Surrogate-model predictions

Crystal & Functional & Remark & W_sep [J m⁻²] \\
\hline
tetragonal tantalum phosphide (001)/β-Mg2V2O7(001) & ML-r2SCAN+rVV10 & this method failed a lab check: work of separation & 2.7 \\
tetragonal Zr2Ni(110)/fluorite-type PtIn2(110) & ML-r2SCAN+rVV10 & - & 2.88 \\
P213 PdGa(111) on Pm-3m CoGa(110) & ML-r2SCAN+rVV10 & - & 2.75 \\
trigonal BaMg2As2(10-11)/cubic lead selenide (100) & ML-r2SCAN+rVV10 & - & 0.77 \\
trigonal calcium iodide (0001)/cubic zinc selenide (111)B & ML-r2SCAN+rVV10 & - & 0.22 \\
cubic BaNbO3(100)/cubic Laves phase PrPt2(110) & ML-r2SCAN+rVV10 & - & 2.09 \\
zinc(0001)/yttrium fluoride (001) (β-YF3 structure) & ML-r2SCAN+rVV10 & this method failed a lab check: a work of adhesion's change between two substrates & 0.42 \\
rutile ruthenium dioxide (101)/trigonal CaZn2As2(0001) & ML-r2SCAN+rVV10 & this method failed a lab check: work of separation & 0.81 \\
P6/mmm NbAu2(11-20) on Pmmn TaNi3(010) & ML-r2SCAN+rVV10 & - & 4.25 \\
Pd(111) on GeO2(100) (rutile structure) & ML-r2SCAN+rVV10 & this method failed a lab check: a work of adhesion's change between two substrates & 0.73 \\
bcc lithium(100)/fcc actinium(100) & ML-r2SCAN+rVV10 & - & 1.02 \\
hexagonal hafnium diboride (0001)/tetragonal Nb4N5(100) & ML-r2SCAN+rVV10 & - & 4.34 \\
hexagonal Hf5Al3N(10-11)/cubic actinium dihydride (110) & ML-r2SCAN+rVV10 & - & 1.55 \\
bcc vanadium(100)/tetragonal AlInP2(100) [zincblende (110)] & ML-r2SCAN+rVV10 & this method failed a lab check: work of separation & 3.22 \\
P63/mmc WB2(0001) on R-3m Ca2Pt3O8(0001) & ML-r2SCAN+rVV10 & this method failed a lab check: work of separation & 4.03 \\
fcc rhodium(111)/rhombohedral bismuth(0001) & ML-r2SCAN+rVV10 & - & 1.58 \\
hexagonal tantalum disulfide (0001)/fcc platinum(100) & ML-r2SCAN+rVV10 & - & 2.13 \\
orthorhombic Ta3S2(010)/L12 NbIr3(110) & ML-r2SCAN+rVV10 & - & 2.16 \\
Au(001) on GaN(11−20) (wurtzite structure) & ML-r2SCAN+rVV10 & this method failed its lab check & 1.46 \\
tetragonal cadmium diarsenide (100)/tetragonal tellurium dioxide (100) & ML-r2SCAN+rVV10 & - & 0.98 \\
Pm-3m LuMg(110) on R-3m NaInSe2(10-11) & ML-r2SCAN+rVV10 & this method failed a lab check: work of separation & 1.88 \\
Pm-3n W(100) on Pnna GeAsSe(001) & ML-r2SCAN+rVV10 & this method failed a lab check: work of separation & 2.64 \\
hexagonal yttrium diboride (10-10)/rutile iridium oxide (110) & ML-r2SCAN+rVV10 & - & 5.04 \\
AgMg(110)/tantalum nitride (001) (rock salt structure) & ML-r2SCAN+rVV10 & this method has passed no lab check, and failed one on pairs that react & 1.56 \\